Surrogate-model predictions

[estimated r2SCAN+rVV10] RuAl (110) [Pm-3m] grown on HfB₁₂ (110) [Fm-3m]: ideal work of separation = 5.3 J/m²
[estimated r2SCAN+rVV10] AuZn (100) [Pm-3m] grown on SrCuAs (0001) [P6₃/mmc] (remark: this method failed a lab check: work of separation): ideal work of separation = 1.2 J/m²
[estimated r2SCAN+rVV10] ZrTe₅ (010) [Cmcm] grown on LiPb (10-11) [R-3m]: ideal work of separation = 1 J/m²
[estimated r2SCAN+rVV10] SrTl (110) [Pm-3m] grown on Fe₃Al (111) [Fm-3m]: ideal work of separation = 1.9 J/m²
[estimated r2SCAN+rVV10] TaO₂ (100) [P4₂/mnm] grown on Ba₃V₂O₈ (0001) [R-3m] (remark: this method failed a lab check: work of separation): ideal work of separation = 0.4 J/m²
[estimated r2SCAN+rVV10] P-3m1 MgCl2(0001) on P-3m1 SrMg2Bi2(0001): ideal work of separation = 0.2 J/m²
[estimated r2SCAN+rVV10] AgMg(110) on LaGaO3(010) (orthorhombic perovskite structure) (remark: this method failed a lab check: a work of adhesion's change between two substrates): ideal work of separation = 2.4 J/m²
[estimated r2SCAN+rVV10] YRh₂ (111) [Fd-3m] grown on BaPd (010) [Cmcm]: ideal work of separation = 1.9 J/m²